# Machine-learning estimates for possibly hypothetical materials (not calculations)

RuAl(110) contact to monolayer GaTe; ML-r²SCAN+rVV10 with HSE06 band edges (remark: this method failed a lab check); electron barrier 0.79 eV
Nb(110) contact to monolayer α-In₂Se₃ (octahedral In down); ML-r²SCAN+rVV10 with HSE06 band edges (remark: this method failed a lab check); electron barrier 0.37 eV
PdBi₂ contact to monolayer SnS; ML-r²SCAN+rVV10 with HSE06 band edges (remark: this method failed a lab check); electron barrier 0.79 eV
monolayer PtSe2 on TiTe2; ML-r²SCAN+rVV10 with HSE06 band edges (remark: this method failed a lab check); electron barrier 0.89 eV
monolayer MoSe2 on Hf(0001); ML-r²SCAN+rVV10 with HSE06 band edges (remark: this method failed a lab check); electron barrier 0.76 eV
Mo(110) contact to monolayer Bi₂Te₃; ML-r²SCAN+rVV10 with HSE06 band edges (remark: this method failed a lab check); electron barrier -0.68 eV
RuO₂(110) contact to monolayer MoS₂; ML-r²SCAN+rVV10 with HSE06 band edges (remark: this method failed a lab check); electron barrier 1.17 eV
Ni(111) contact to monolayer MoSe₂; ML-r²SCAN+rVV10 with HSE06 band edges (remark: this method failed a lab check); electron barrier 0.82 eV